ML estimates for possibly hypothetical materials.

Formula & Space group & Theory & Result \\
\hline
Ba$_4$Sb$_4$Ti & P$\bar{4}$3n, No. 218 & ML-r2SCAN+rVV10 & longitudinal sound speed 3.31 km/s \\
cubic KCl(110)/orthorhombic In$_4$Te$_3$(010) & - & ML-r2SCAN+rVV10 & interface dipole -1.14 eV \\
GeMg$_3$O$_4$ & Pmm2, No. 25 & ML-r2SCAN+rVV10 & predicted gap slope with log volume 2.09 eV \\
F$_{21}$Ho$_3$K$_5$LaTh & P$\bar{1}$, No. 2 & ML-r²SCAN & refractive index 1.502 \\
Ge$_4$PtSr$_6$Y$_2$ & R$\bar{3}$m, No. 166 & ML-r²SCAN & reflectance (633 nm) 43.6 % \\
SrGa2Se4 & Cc & ML-r²SCAN & predicted least direct gap slope with log volume -0.40 eV \\
RbSbOS & Cc & ML-r2SCAN+rVV10 shifted to the HSE06 gap & refractive index at 589 nm 2.18 \\
Hf$_5$NTi$_3$ & P6$_3$/mcm, No. 193 & ML-r²SCAN & highest plasma frequency 2.73 eV \\